Estimates for ideal, clean interfaces

Crystal; Method; Remark; W_sep [J/m2]
P4/nmm SnO(001) with an I4/mcm Cr5B3(001) overlayer; ML-r2SCAN+rVV10; this method failed a lab check: work of separation; 1.9
Pm-3m HoHg(100) with an I4_1/amd MoB(001) overlayer; ML-r2SCAN+rVV10; -; 3.4
P6/mmm HfB2(0001) on Fm-3m DyH2(111); ML-r2SCAN+rVV10; -; 3.3
P6_3/mcm Zr5Al3C(10-11) with a P6_3/mcm Hf5Al3N(10-11) overlayer; ML-r2SCAN+rVV10; -; 3.6
P4/nmm InBi(001) on Fm-3m TiN(100); ML-r2SCAN+rVV10; -; 0.7
P4_2/mnm MgF2(100) with a P2_1/c Sr2B2O5(001) overlayer; ML-r2SCAN+rVV10; -; 0.7
Sr(111)/B-terminated MoB2(0001) interface; ML-r2SCAN+rVV10; this method has passed no lab check, and failed one on pairs that react; 2.9
P63/m Ti3Se4(10-10) on C2/m NbSb2(10-1); ML-r2SCAN+rVV10; -; 1.4
P63/mmc Os(0001) on P63/mmc Mg(0001); ML-r2SCAN+rVV10; -; 3.1
Im-3m Fe(100) with a Pm-3m YPt3(110) overlayer; ML-r2SCAN+rVV10; -; 4
Pm-3m LaZn(110) on R-3c NdAlO3(0001); ML-r2SCAN+rVV10; this method failed a lab check: work of separation; 1.7
P-3m1 SrMg2Bi2(10-11) with an I4/mcm Ta2Si(112) overlayer; ML-r2SCAN+rVV10; this method failed a lab check: work of separation; 1.8